Approximate values from a learned model for possibly hypothetical materials (not simulated directly).

Formula, Method, Remark, WF_eff [eV]
crystalline MoNbC2 on amorphous ZrO2 with 7 O/nm² between them, ML-DFT-r2SCAN, a learned potential made the glass; this method failed a lab check, 4.3
crystalline PtC on amorphous HfO2 with 4.5 O/nm² between them, ML-DFT-r2SCAN, a learned potential made the glass; this method failed a lab check, 5.0
crystalline SrRu on HfO₂, ML-DFT-r2SCAN, a learned potential made the glass; this method failed a lab check, 3.4
crystalline Ti3HfC4 on amorphous HfO2 with 7 O/nm² between them, ML-DFT-r2SCAN, a learned potential made the glass; this method failed a lab check, 3.8
"crystalline AlV on Al₂O₃, with 4.5 interfacial O atoms per nm²", ML-DFT-r2SCAN, a learned potential made the glass; this method failed a lab check, 3.9
Zn₃Sb on SiO₂, ML-DFT-r2SCAN, a learned potential made the glass; this method failed a lab check, 4.2
Si₃Ca on SiO₂, ML-DFT-r2SCAN, a learned potential made the glass; this method failed a lab check, 3.2
crystalline Ga₃Cu on HfO₂, ML-DFT-r2SCAN, a learned potential made the glass; this method failed a lab check, 4.0